{"formula": "Ti3Ga", "sg": "P-62c", "xc": "ML-r2SCAN+rVV10", "bare plasma frequency ωpl [eV]": 1.95}
{"formula": "indium-antimony-selenium glass (19 at.% In, 29 at.% Sb and 52 at.% Se)", "xc": "ML-r2SCAN+rVV10", "remark": "a learned potential made the glass", "energy of formation from the elements [eV per atom]": -0.29}
{"formula": "Sr4Mo3O10", "sg": "I4/mmm", "xc": "ML-DFT-r2SCAN", "formation enthalpy [eV per atom]": -2.68}
{"formula": "Rh(001)/N-terminated Ta2N(11−21)", "xc": "ML-r2SCAN+rVV10", "remark": "this method failed a lab check", "separation work [J/m2]": 3.79}
{"formula": "GaBS3", "sg": "P3_121", "xc": "ML-DFT-HSE06", "formation enthalpy [eV per atom]": -0.58}
{"formula": "AcH2", "sg": "Fm-3m", "xc": "ML-DFT-PBEsol", "ρ(300 K) [micro-ohm cm]": 18.9}
{"formula": "MnAuTe2", "sg": "P21/m", "xc": "ML-r2SCAN+rVV10", "estimated band gap [eV]": 0.00}
{"formula": "Si-B-Y-O glass (cation ratio Si:B:Y = 50:34:16)", "xc": "ML-DFT-r2SCAN", "remark": "a learned potential made the glass", "static k value": 5.69}
{"formula": "Im-3m Ta(110) on Pna21 MgSiN2(100)", "xc": "ML-r2SCAN+rVV10 with HSE06 band edges", "remark": "this method failed a lab check", "Schottky barrier Φn [eV]": 2.56}
{"formula": "RbMgH2F", "sg": "P4/mmm", "xc": "ML-DFT-HSE06", "estimated band gap [eV]": 4.15}
{"formula": "Ca3MoBi3", "sg": "C2/m", "case": "(20-1) surface plane", "xc": "ML-DFT-r2SCAN", "surface formation energy [J/m2]": 0.41}
{"formula": "Fe2Ti8O19", "sg": "P-1", "case": "(1-11) surface plane", "xc": "an ML model of the study of adsorption in HSE06 (starting from r2SCAN's structures)", "energy of adsorption of CO from the Heyd–Scuseria–Ernzerhof (HSE06) functional [eV]": -0.39}
{"formula": "Pb(001)/BaF2(110)", "xc": "ML-r2SCAN+rVV10 with HSE06 band edges", "Schottky barrier Φn [eV]": 4.00}
{"formula": "vanadium in rhodium at 400 K", "xc": "ML-DFT-r2SCAN", "free energy change per solute atom on segregation from the bulk to grain boundaries [eV]": -0.14}
{"formula": "amorphous Hf72Ti16Si12 oxide", "xc": "ML-r2SCAN+rVV10", "remark": "a learned potential made the glass", "volumetric mass density [g/cm^3]": 7.79}
{"formula": "HgO", "sg": "P3_221", "xc": "ML-DFT-r2SCAN", "remark": "without LO-TO splitting", "highest Γ-point phonon frequency [cm⁻¹]": 602}